ordered Na₃LiI₁.₅Cl₀.₅O in I4/mmm by ML-r2SCAN => total (electronic + ionic) dielectric constant 8
Cu₂MgSiO₅ in Cmmm by ML-HSE06 => total (electronic + ionic) dielectric constant 9
Ba₃HfO₅ in I4̄2m by ML-PBEsol+U => total (electronic + ionic) dielectric constant 24
SrSO4 in Pmn21 by ML-r2SCAN => total (electronic + ionic) dielectric constant 8
Sr2MgAs2 in Ibam by ML-r²SCAN and r²SCAN+rVV10 => total (electronic + ionic) dielectric constant 16
ordered Rb₁.₅Na₀.₅ZnF₄ in P3̄m1 by ML-r2SCAN => total (electronic + ionic) dielectric constant 8
ordered RbSr₀.₅Ca₁.₅Nb₃O₁₀ in P3₁ by ML-r²SCAN0 => total (electronic + ionic) dielectric constant 42
HfMg7Al6Te6Se11 in Amm2 by ML-r²SCAN and r²SCAN+rVV10 => total (electronic + ionic) dielectric constant 8
TlGaMo₂O₈ in P3̄m1 by ML-r2SCAN => total (electronic + ionic) dielectric constant 10
MnNb2O6 in P-31m by ML-r²SCAN+U and HSE06 => total (electronic + ionic) dielectric constant 30
Zn₂(SO₄)(ONa)₂ in C2/c by ML-r2SCAN => total (electronic + ionic) dielectric constant 7
RbCeSeS in R3m by ML-r²SCAN and r²SCAN+rVV10 => total (electronic + ionic) dielectric constant 11
LaCu₂CCl₂O₂ in P1̄ by ML-r2SCAN => total (electronic + ionic) dielectric constant 10
Ga₂Te₅ in Cmc2₁ by ML-r²SCAN and r²SCAN+rVV10 => total (electronic + ionic) dielectric constant 32
BaV₄S₁₀ in Pmm2 by ML-r²SCAN+U and HSE06 => total (electronic + ionic) dielectric constant 14
GaBO₃ in P3̄1m by ML-r2SCAN => total (electronic + ionic) dielectric constant 10